diiron silicide (210) in No. 62 by ML-DFT-r2SCAN → γ_surf 1.9 J/m^2
ordered InGe0.5Si0.5 (110) in No. 120 by ML-DFT-r2SCAN → γ_surf 0.7 J/m^2
Fe2Ge2Si (102) in No. 123 by ML-DFT-r2SCAN → γ_surf 1.3 J/m^2
Li7NaRb32F40 in P1, (11-1) surface by ML-DFT-r2SCAN → γ_surf 0.3 J/m^2
Mn5Te8 in C2/m, (131) surface by ML-r2SCAN+rVV10 → γ_surf 0.5 J/m^2
V7P4 (100) in No. 12 by ML-r2SCAN+rVV10 → γ_surf 2.5 J/m^2
NiRh3 (103) in No. 139 by ML-DFT-r2SCAN → γ_surf 2.4 J/m^2
Th2Ta5ReAs4 (10-1) in No. 12 by ML-DFT-r2SCAN → γ_surf 1.5 J/m^2
GdPd2B2 (010) in No. 70 by ML-DFT-r2SCAN → γ_surf 1.6 J/m^2
Ta2FeSi2 (210) in No. 127 by ML-DFT-r2SCAN → γ_surf 2.3 J/m^2
K2HgSiTeSe3 (110) in No. 8 by ML-DFT-r2SCAN → γ_surf 0.2 J/m^2
dichromium trisulfide (001) in No. 59 by ML-r2SCAN+rVV10 → γ_surf 0.8 J/m^2
Ba2NiN2 (100) in No. 57 by ML-DFT-r2SCAN → γ_surf 0.5 J/m^2
Na7Ta2Nb2O14 (01-1) in No. 1 by ML-DFT-r2SCAN → γ_surf 0.7 J/m^2
ruthenium ditelluride (100) in No. 205 by ML-r2SCAN+rVV10 → γ_surf 1.1 J/m^2
Cs2HfSe2TeO12 (12-1) in No. 12 by ML-DFT-r2SCAN → γ_surf 0.5 J/m^2
SnCrF5 (310) in No. 15 by ML-r2SCAN+U → γ_surf 0.4 J/m^2
Tl2TeO6 (210) in No. 13 by ML-DFT-r2SCAN → γ_surf 0.9 J/m^2
RbMgPO4 in Pnma, (001) surface by ML-DFT-r2SCAN → γ_surf 0.5 J/m^2
Y3Nb2Fe2Si4 (11-20) in No. 160 by ML-DFT-r2SCAN → γ_surf 1.8 J/m^2
GdTi4Mn5 (101) in No. 83 by ML-DFT-r2SCAN → γ_surf 1.6 J/m^2
YPd4Si2 (311) in No. 136 by ML-DFT-r2SCAN → γ_surf 1.5 J/m^2
CaPdIn (10-11) in No. 189 by ML-r2SCAN+rVV10 → γ_surf 1.1 J/m^2
Sc7Se3S5 (01-18) in No. 160 by ML-DFT-r2SCAN → γ_surf 0.6 J/m^2
LiZn2AlTe4 in I-4, (100) surface by ML-DFT-r2SCAN → γ_surf 0.5 J/m^2
Ag2HgSnS4 in I-4, (100) surface by ML-r2SCAN+rVV10 → γ_surf 0.5 J/m^2
C14 TaFe2 (21-30) by ML-DFT-r2SCAN → γ_surf 3.0 J/m^2
ScZr2VO6 (11-23) in No. 146 by ML-DFT-r2SCAN → γ_surf 1.4 J/m^2
HfSSi2 in P4/nmm, (001) surface by ML-DFT-r2SCAN → γ_surf 0.4 J/m^2
SnSb2Se5 in P1, (110) surface by ML-DFT-r2SCAN → γ_surf 0.1 J/m^2
PrZnCuGa2 in P4/nmm, (112) surface by ML-DFT-r2SCAN → γ_surf 1.2 J/m^2
KBa2Nb4O12 (0001) in No. 164 by ML-DFT-r2SCAN → γ_surf 0.7 J/m^2